Machine-learning estimates, not calculations

Within ML-estimated HSE, interstitial Cu next to interstitial Fe in diamond cubic Si (space group Fd-3m) is found to have a binding energy (positive if they attract) (Cu_i(+1) + Fe_i(+1) → Cu_i–Fe_i(+2)) of -0.13 eV.
Diffusion of As-site Si via As vacancies in GaAs (2+ charge state) was studied in surrogate r²SCAN, where its migration barrier equals 2.21 eV.
Within ML-estimated HSE, Ag on Hf's site next to Ti on Hf's site in HfSiO4 (space group I41/amd) (remark: shallow levels aren't counted) is found to have a transition level above valence band (-2/-3) of 2.16 eV.
The complex formed by a Ba-for-Hf substitution and a K interstitial defect in monoclinic HfO2 (space group P2_1/c, no. 14) was studied in ML-estimated HSE, where its binding energy (positive if they attract) (Fermi level at the host's own trapped hole's level) equals -0.17 eV.
Within estimated r²SCAN, W migration by the interstitial mechanism in ZnS (space group F-43m) (zinc-blende, charge 0) is found to have a migration barrier of 1.16 eV.
Within ML-estimated HSE, diffusion of Zn-site Hf via Zn vacancies in ZnSe (neutral charge state) is found to have a migration barrier of 1.68 eV.
Within surrogate HSE, the complex formed by a Ga-for-Mg substitution and a Hf-for-Mg substitution in MgO is found to have a binding energy (positive if they attract) (between neutral defects) of 1.35 eV.
The complex formed by a P-for-Te substitution and a F interstitial defect in ZnTe was studied in estimated HSE, where its binding energy (positive if they attract) (P_Te(-1) + F_i(+1) → P_Te–F_i(0)) equals 0.94 eV.